# Learned estimates of DFT results for materials that may not exist

Task: estimate the ML-r²SCAN+rVV10 result for Os(0001) deposited on PbF$_2$(111) (fluorite structure) (remark: this method failed a lab check).
Answer: work of interfacial separation per unit area 0.90 J m-2

Task: estimate the ML-r²SCAN+rVV10 result for a film of YFeO$_3$(001) on TiAl$_3$(112) (remark: this method failed a lab check).
Answer: interface separation energy 2.51 J m-2

Q: What does ML-r²SCAN+rVV10 give for Cu$_3$Au(111) deposited on CoSi(110) (FeSi structure) (remark: this method failed a lab check)?
A: The work of interfacial separation per unit area is 2.79 J m-2.

Q: What does ML-r²SCAN give for SmPd4Au5 [P4/m]?
A: The E$_{form}$ is -0.42 eV/atom.

Task: estimate the ML-r²SCAN+D4 result for ordered In$_{0.125}$Ga$_{0.875}$BF$_4$(101) [I$\bar{4}$2m, no. 121].
Answer: surface energy 0.10 J m-2

Q: What does ML-r²SCAN give for Au$_3$AcF$_{12}$ [R$\bar{3}$c, no. 167]?
A: The effective mass of electrons is 8.4 m0.

Q: What does ML-r²SCAN give for PtCo$_6$ [C2/m, no. 12]?
A: The compression modulus is 216 GPa.

Task: estimate the ML-r²SCAN result for ordered Ta$_{0.25}$Nb$_{0.75}$Ga$_3$Ni$_3$Rh [P$\bar{3}$m1, no. 164].
Answer: predicted band-gap energy 0.00 eV

Task: estimate the ML-r²SCAN result for Al$_5$CuRhSr [Imm2, no. 44].
Answer: E$_{form}$ -0.54 eV/atom

Q: What does ML-r²SCAN give for crystalline WZrC$_2$ on top of a-HfO$_2$ (remark: a learned potential made the glass; this method failed a lab check)?
A: The effective work function is 4.00 eV.

Q: What does ML-r²SCAN+rVV10 give for a film of ZrIr$_3$(111) on BaSrTi$_2$O$_6$(110) [perovskite (100)] (remark: this method failed a lab check)?
A: The interface separation energy is 2.58 J m-2.

Task: estimate the ML-r²SCAN+rVV10 with HSE06 band edges result for monoclinic HfO$_2$(11$\bar{1}$) with a LaSe(100) overlayer (remark: this method failed a lab check).
Answer: barrier height Φ$_{Bn}$ 0.68 eV

Task: estimate the ML-r²SCAN+rVV10 with HSE06 band edges result for ZrSe$_3$(001) with an Ag(111) overlayer (remark: this method failed a lab check).
Answer: barrier height Φ$_{Bn}$ 0.21 eV

Q: What does ML-r²SCAN give for ordered Hf$_{0.5}$Ti$_{0.5}$Sb$_{0.5}$As$_{0.5}$ [P$\bar{3}$m1, no. 164]?
A: The ρ(300 K) is 37.2 μΩ cm.

Q: What does ML-r²SCAN give for the Co–La antisite pair in Co$_2$LaSrSi$_2$B$_6$C [P4mm, no. 99] (charge: 0)?
A: The defect formation energy E$_{form}$ of a closely spaced antisite pair is 6.82 eV.

Q: What does ML-r²SCAN+rVV10 with HSE06 band edges give for CaWO$_4$(001) with an YGe(111) overlayer, coincidence cell 2 (remark: this method failed a lab check)?
A: The barrier height Φ$_{Bn}$ is 0.66 eV.